Approximate values: calculated results with some random noise added.

For a system consisting of a Ti3Al (0001) [P63/mmc]/Sm2O2S (0001) [P-3m1] stack (remark: this method failed a lab check: a barrier's change between two metals on one substrate; 4f levels left out), the approximate r²SCAN+rVV10 with HSE06 band edges n-SBH is about 0.8 eV.
Evaluating the pair binding energy (positive = bound) for neutral pair from neutral constituents for the (S_P + Be_In) complex in cubic InP (F-43m) with approximate HSE06 hybrid DFT gives 1.97 eV.
Method: approximate r2SCAN meta-GGA; property: energy for Si-site substitution in the Si0.5Ge0.5 interior with respect to the main interfacial site; structure: an interfacial Te_Ge or Te_Si defect in the Si0.5Ge0.5/Si(111) heterostructure (incorporated dose: 1.95x10^14 at/cm2) (remark: the alloy is an ordered stand-in); value: about 0.22 eV.
Using approximate HSE06 hybrid DFT, we find that the impurity energy at the interface relative to the Si interior for an interstitial lithium impurity at the film-substrate interface of Si0.5Ge0.5 on Si(111) (incorporated dose: 1.95x10^14 at/cm2) (remark: the alloy is an ordered stand-in) is 0.01 eV.
The approximate r²SCAN+rVV10 with HSE06 band edges result for the band offset CBM(PtSe2) − CBM(WTeS) of a PtSe2/WTeS heterobilayer is about 0.34 eV.
According to approximate HSE06 hybrid DFT, the pair binding energy (positive = bound) for neutral pair from neutral constituents for the (Mg_Al + Ca_Al) complex in alpha-Al2O3 (R-3c) equals about 0.94 eV.
